Calculated results with some random noise added

monoclinic hafnium(IV) oxide (space group P21/c, monoclinic), lithium at an interstitial site next to substitutional strontium on the hafnium site / approximate hybrid DFT (HSE06) / binding energy (positive means attraction) for Sr_Hf′′ + Li_i^• → (Sr_Hf–Li_i)′ 0.31 eV
baddeleyite (zirconium(IV) oxide), substitutional niobium on the zirconium site next to substitutional lanthanum on the zirconium site / approximate hybrid DFT (HSE06) / binding energy (positive means attraction) for La_Zr′ + Nb_Zr′ → (La_Zr–Nb_Zr)′′ -0.27 eV
beta-gallium sesquioxide, substitutional silicon on the gallium site next to substitutional nitrogen on the oxygen site / approximate hybrid DFT (HSE06) (remark: N_O–Si_Ga(+5) is lower with its parts further apart; N_O–Si_Ga(+5) has rearranged away from the named sites; the host may rearrange around N_O–Si_Ga(+5); N_O–Si_Ga(+5) may not be converged) / binding energy (positive means attraction) for N_O^•••• + Si_Ga^• → (N_O–Si_Ga)^••••• -1.78 eV
low quartz (silicon(IV) oxide), substitutional nitrogen on the oxygen site next to substitutional germanium on the silicon site / approximate hybrid DFT (HSE06) / binding energy (positive means attraction) for Ge_Si^× + N_O^• → (Ge_Si–N_O)^• 0.66 eV
CuAu-I ordered InGaAs2 (space group P-4m2), Te on As's site next to Zn on Ga's site, an ordered alloy / approximate hybrid DFT (HSE06) / binding energy (positive means attraction) for neutral pair from neutral constituents 0.77 eV
bixbyite diindium trioxide, indium vacancy next to substitutional molybdenum on the indium site / approximate hybrid DFT (HSE06) / binding energy (positive means attraction) for E_F = E_v + E_g/2 1.41 eV
wurtzite zinc monoxide, hydrogen at an interstitial site next to substitutional lithium on the zinc site / approximate hybrid DFT (HSE06) (remark: Li_Zn probably holds its hole too weakly here) / binding energy (positive means attraction) for n-type limit, E_F = E_c 1.25 eV
wurtzite GaN (space group P63mc), O on N's site next to a vacancy of N / approximate hybrid DFT (HSE06) / binding energy (positive means attraction) for O_N^• + V_N^••• → (O_N–V_N)^•••• -1.29 eV